Estimates, from a fitted model

# ML-estimated room-temperature thermal conductivity [W/(m K)]; ML-estimated highest zone-centre phonon frequency [cm⁻¹]; ML-estimated Debye characteristic temperature [K]
TbYbO3 = 3.4 615 401
PtSrSb = 17 179 210
P12O29 = 5.1 1371 455
K2HfCdSe4 = 0.9 247 170
RbLaSeO = 2.0 415 226
ScNiAs = 5.4 274 431
LiI0.08Br0.92 = 1.1 190 246
InCoO3 = 9 655 467
TbGeTe3 = 1.0 249 174
AlAu = 51 295 252
SrCu2S2 = 1.6 287 298
Ga2Ag2GeSe6 = 0.56 297 202
HgCuS2 = 1.7 322 205
CaRbBe3Sn3As7 = 1.6 506 265
KSb(GeO3)3 = 3.0 958 396
Ba5Al2Sb6 = 0.9 260 190
Si2Pd = 29 360 353
H2Ru2O5 = 9 1722 508
Cu0.88Ag0.1InO0.4S1.6 = 1.9 506 258
Mg0.024Ni0.12Zn0.84Be0.016Se = 3.0 329 262
ZrBiPd = 5.0 198 189
Tb3BMoO9 = 1.8 1241 403
N1.8H0.2 = 2.9 3728 236
Cu3NbS3.73Se0.27 = 3.3 434 289